{"compound": "hexagonal Er3CuSnS7", "space_group": "P63", "system": "antimony dopant on a tin site", "method": "ML-DD-RSH-CAM", "remark": "further charges may be stable; 4f levels left out", "E(+/0) - E_VBM [eV]": 1.71}